Estimates from a network trained on simulations (not simulated directly).

1. a-Zr₁₆.₅Mg₉.₈P₈.₈O₆₄.₉: ML-r2SCAN+rVV10 (remark: a learned potential made the glass) gravimetric density 4.14 g/cm^3